iridium manganese titanium oxide (Ir₂MnTiO₆) (R3) by ML-r2SCAN+U => vibrational zero-point energy 66 meV/atom
V4Ga23 (P63/mmc) by ML-r2SCAN => vibrational zero-point energy 29 meV/atom
MgSc₆Ti₄Sb₂Pt₂ (I4̄2d) by ML-r2SCAN => vibrational zero-point energy 32 meV/atom
NaSCAs (Pnnm) by ML-r2SCAN => vibrational zero-point energy 54 meV/atom
HCsNiF₆ (Cm) by ML-r2SCAN => vibrational zero-point energy 74 meV/atom
calcium holmium oxide (Ca₃Ho₄O₉) (R32) by ML-r2SCAN => vibrational zero-point energy 53 meV/atom
Ba₂NbVRe₂O₁₄ (R3) by ML-r2SCAN => vibrational zero-point energy 70 meV/atom
Sn(OH)I (Pnma) by ML-r2SCAN => vibrational zero-point energy 94 meV/atom
Na₂BeSb(SH)S₃ (P1̄) by ML-r2SCAN+rVV10 => vibrational zero-point energy 60 meV/atom
Mn3GeO8 (R-3m) by ML-r2SCAN+U+rVV10 => vibrational zero-point energy 83 meV/atom
Bi₂O₂(CN₂) (P3̄m1) by ML-r2SCAN => vibrational zero-point energy 75 meV/atom
Sc₃NS₃ (Pnma) by ML-r2SCAN => vibrational zero-point energy 50 meV/atom
La₄Hf₃SiS₄O₁₀ (C2/m) by ML-r2SCAN+rVV10 => vibrational zero-point energy 58 meV/atom
gallium tantalate (Cmmm) by ML-r2SCAN => vibrational zero-point energy 71 meV/atom
nickel terbium sulfide (NiTb₂S₄) (C2/m) by ML-r2SCAN => vibrational zero-point energy 35 meV/atom
MnCoP₄O₁₂ (C2/c) by ML-r2SCAN+U => vibrational zero-point energy 97 meV/atom
Ti2WO (P4/nmm) by ML-r2SCAN+rVV10 => vibrational zero-point energy 50 meV/atom
Na2NiH4 (P3) by ML-r2SCAN => vibrational zero-point energy 122 meV/atom
neodymium rhodium carbide (NdRh₃C) (Pm3̄m) by ML-r2SCAN => vibrational zero-point energy 35 meV/atom
BaCaCdB₃P₅ (P1) by ML-r2SCAN+rVV10 => vibrational zero-point energy 60 meV/atom
Cs₂WSe₂S₂ (Pnma) by ML-r2SCAN => vibrational zero-point energy 27 meV/atom
Ca₄PNSe (Cmcm) by ML-r2SCAN+rVV10 => vibrational zero-point energy 39 meV/atom
Si₃PSe₂Te₂ (Pmn2₁) by ML-r2SCAN => vibrational zero-point energy 40 meV/atom
AgScSe2 (R-3m) by ML-r2SCAN => vibrational zero-point energy 24 meV/atom
K2Cd(SeO3)2 (R-3m) by ML-r2SCAN => vibrational zero-point energy 55 meV/atom
zinc gallium telluride (I4̄) by ML-r2SCAN+rVV10 => vibrational zero-point energy 24 meV/atom
potassium gold selenide (KAuSe) (Cmcm) by ML-r2SCAN+rVV10 => vibrational zero-point energy 20 meV/atom
BaFe(LaO₃)₂ (P1̄) by ML-r2SCAN+U => vibrational zero-point energy 54 meV/atom
W-Al compound W₄Al₂₃ (P6₃/mmc) by ML-r2SCAN => vibrational zero-point energy 45 meV/atom
Cu2CoMoO4 (P-3m1) by ML-r2SCAN+U => vibrational zero-point energy 66 meV/atom
zinc cadmium telluride (ZnCd₂Te₃) (Cc) by ML-r2SCAN+rVV10 => vibrational zero-point energy 20 meV/atom
barium titanium gallium nitride (Ba₁₅Ti₈Ga₆N₂₂) (P4/mmm) by ML-r2SCAN => vibrational zero-point energy 50 meV/atom